Rough figures, taken from calculations and perturbed at random.

For substitutional C on Ge or Si sites at the Si/Si₀.₇₅Ge₀.₂₅(001) heterointerface (1.66×10¹⁴/cm²) (remark: the alloy is an ordered stand-in), we find the approximate DFT-r2SCAN energy to transfer the dopant from the Si₀.₇₅Ge₀.₂₅ interior to the interface to be about -0.01 eV.
Question: For a F–F defect pair (Fᵢ–Fᵢ) in 4H-SiC (remark: the host may rearrange around F_i–F_i(+2)), what is the Eb (Fᵢ• + Fᵢ• -> (Fᵢ–Fᵢ)••, energy released on pairing) in approximate DFT-HSE06? Answer: 1.25 eV.
Q: What is the approximate r2SCAN+rVV10 with HSE06 band edges valence band offset (film relative to the substrate) for Fdd2 TiP2S6(110) on Fm-3m CaO(100)? A: -0.77 eV.
Within the approximate DFT-HSE06 approximation, the metastable (0/-) level's depth below the conduction band minimum for Zn on Ga's site next to a vacancy of Sb in zinc-blende GaSb (F-43m) takes the value 0.24 eV.
Approximate DFT-r2SCAN puts the Eb (Al_{Hf}× + Ta_{Hf}• -> (Al_{Hf}–Ta_{Hf})•, energy released on pairing) for an Al–Ta defect pair (Al_{Hf}–Ta_{Hf}) in monoclinic HfO₂ (P2₁/c) at 0.72 eV.
If you need the valence band offset (semiconductor relative to the insulator) for the Ca₀.₇Si₀.₃O₁.₃/Ga₂AsP interface (remark: a learned potential made the glass; this method failed its lab check), approximate r2SCAN with hybrid band edges gives 2.5 eV.
If approximate DFT-HSE06 is used for an Al–Cl defect pair (Al_{Zn}–Cl_{Te}) in ZnTe (remark: Al_Zn–Cl_Te can rearrange into a lower defect), the resulting Eb (Fermi energy at the valence band edge, energy released on pairing) is about 0.01 eV.
For a system consisting of iron substituted for aluminum or gallium at the interface between Al₀.₅Ga₀.₅As and the GaAs(001) substrate (1.56×10¹⁴/cm²), the approximate DFT-r2SCAN site energy w.r.t. the main interface site (substituting for Ga, 4th GaAs atomic layer) is 0.06 eV.
For a system consisting of a B–N defect pair (B_{Si}–N_{O}) in low quartz (SiO₂) (remark: B_Si–N_O(+2) has rearranged away from the named sites; the host may rearrange around B_Si–N_O(+2)), the approximate PBE0 Eb (B_{Si}• + N_{O}• -> (B_{Si}–N_{O})••, energy released on pairing) is 2.8 eV.
For the 2D heterostructure indium oxybromide/Mo₀.₅W₀.₅S₂, approximate r2SCAN+rVV10 with HSE06 band edges gives the conduction band offset (top layer relative to the bottom layer) as -0.5 eV.
